Estimated by a model fitted to DFT

Formula & Functional & Remark & Ideal work of separation (W_sep) [J/m^2] \\
\hline
P63/mmc Ru(10-10) on Fm-3m TbAs(100) & surrogate r2SCAN+rVV10 & - & 3.17 \\
Ba2Nb5O9(001) deposited on LiGa(110) & surrogate r2SCAN+rVV10 & - & 1.26 \\
Pt3Si(11-1) deposited on GaAs(110) & surrogate r2SCAN+rVV10 & this method failed a lab check: work of separation & 1.86 \\
LaSeF(10-12) deposited on As2S3(010) & surrogate r2SCAN+rVV10 & - & 0.48 \\